These calculated values have been blurred a little, so none is exact

With approximate HSE06, we obtain for N on O's site next to Nb on Hf's site in baddeleyite-type HfO2 a defect-pair binding energy for N_O(-1) + Nb_Hf(+1) → N_O–Nb_Hf(0) of 0.54 eV.